Estimates, from a fitted model

# ML-estimated band gap [eV]; ML-estimated polycrystalline bulk modulus [gigapascals]; ML-estimated Debye temperature [kelvin]; ML-estimated volume per atom [Å³]; ML-estimated formation enthalpy [eV/atom]
LiBiSe2: 0.21, 40.4, 200, 24.1, -0.73
Na3Sm2La3O9: 4.75, 89, 360, 15.71, -3.2
CsIn0.7Ga2.3: 0.58, 31.1, 190, 28.6, -0.24
SiHg2Se4: 1.61, 40.9, 170, 25.6, -0.38
Sc2Ga3Cu9Sn3Se18: 1.14, 54, 230, 23.0, -0.62
La0.32Ce7.68Sb2S15: 1.88, 60, 270, 24.6, -2.0
NaHfGaS4: 2.65, 33.9, 230, 23.0, -1.4
Ba2Si4O9F2: 7.44, 71, 430, 13.97, -3.4
Na0.4Ag1.6CO3: 3.08, 58, 270, 12.72, -1.1
Cu3TeS3I: 1.56, 53, 230, 22.2, -0.23
Be0.96Co0.04Cl2: 4.91, 16.6, 260, 21.7, -1.6
NaBrF2: 3.25, 21.2, 210, 17.42, -1.8
Sm6MoO12: 3.02, 142, 400, 14.40, -3.5
Y4S3Cl6: 4.23, 29.1, 240, 27.0, -2.5
Tb2Ru2S7: 0.96, 109, 340, 18.30, -1.3
ZnIn2Se3.31Te0.69 (I-42m, tetragonal): 1.66, 38.0, 200, 27.8, -0.67
Eu4Hf3O12: 3.60, 170, 420, 13.15, -3.7
Cs2Ir0.2Nb3.8O11: 3.09, 93, 350, 15.89, -2.7
Te0.2Se0.8: 1.44, 17.2, 160, 27.8, -0.01
GaAs0.87P0.13: 1.55, 76, 350, 22.3, -0.43
YbHS: 1.63, 64, 300, 15.77, -1.5
Fm-3m TePb2S: 0.32, 46.2, 170, 29.7, -0.42
N2H8CuMn4O4: 3.07, 48.4, 400, 9.29, -1.0
MoS0.26Se1.74: 1.59, 48.9, 260, 19.83, -0.8